{"compound": "La₂MnC₄", "space_group": "Ibam, no. 72", "method": "ML-r2SCAN meta-GGA", "plasma frequency [eV]": 1.78}